Estimated by a model fitted to DFT

estimated r²SCAN+rVV10 gives a bcc niobium(111)/cubic potassium hexafluorosilicate (111) stack (remark: this method failed a lab check: work of separation) a work of separation (WoS) of 0.37 J m-2. estimated r²SCAN+rVV10 gives P21/m TaS3(10-1) on Pm-3m VRh3(110) a work of separation (WoS) of 2.01 J m-2.